| Compound | Symmetry | Case | Theory | Remark | Result |
|---|---|---|---|---|---|
| As2 I1 O8 Pu1 | C2/m | - | ML-r2SCAN | - | hole mass 8.2 m_e |
| Ce2 Cl1 F1 N2 | R-3m | - | ML-r2SCAN+rVV10 | - | estimated band gap 1.30 eV |
| Bi1 Cs4 O12 Pa3 | Im-3m | - | ML-r2SCAN | - | electron effective mass 0.82 m_e |
| As6 C10 Eu12 Sn4 V3 | P1 | (10-1) slab | ML-RPBE | - | adsorption energy of H by RPBE -0.33 eV |
| Mg5 O16 Pd1 Tl6 | P2/m | (001) slab, from the bulk band edges | ML-r2SCAN | - | ionization potential 6.38 eV |
| α-La<sub>2</sub>W<sub>2</sub>O<sub>9</sub> | - | hydrogen interstitial defect (H<sub>i</sub>) | ML-HSE06 | further charges may be stable | transition level above valence band (+1/0) 3.72 eV |
| ordered CuBTe<sub>0.25</sub>Se<sub>1.75</sub> | P1 | neutral missing copper atom (V<sub>Cu</sub>), Cu-rich | ML-r2SCAN | - | formation energy -0.11 eV |
| C2/c PrNbO4(110) on Fm-3m NaCl(100) | - | - | ML-r2SCAN+rVV10 with HSE06 band edges | 4f levels left out | valence offset (film less substrate) 0.87 eV |
| Ce1 O6 Ta1 Ti1 | P2 | - | ML-r2SCAN+rVV10 | - | formation energy -3.51 eV/atom |
| Ba2 Lu1 O6 Sb1 | Fm-3m | - | ML-r2SCANh | without LO-TO splitting | highest zone-center phonon 779 cm-1 |
| ZnCaGe2N4 | I-4 | (100) surface | ML-r2SCAN | - | surface energy 1.78 J/m2 |
| amorphous Al54Hf32Y9B5 oxide | - | - | ML-r2SCAN+rVV10 | a learned potential made the glass | formation energy -3.43 eV/atom |
| Br4 Cl2 Ge1 Hf1 | Cm | - | ML-r2SCAN+rVV10 | - | estimated band gap 3.08 eV |
| Bi1 K1 O6 Te1 | P312 | (2-1-14) slab | ML-r2SCAN | - | surface energy 0.63 J/m2 |
| Ga1 Hf2 Pd2 Sb1 | I-42d | - | ML-r2SCAN | - | static dielectric constant 22.2 |
| amorphous Ge–Te–S (21 at.% Ge, 53 at.% Te and 26 at.% S) | - | - | ML-HSE06 | a learned potential made the glass | estimated gap without tail states 1.61 eV |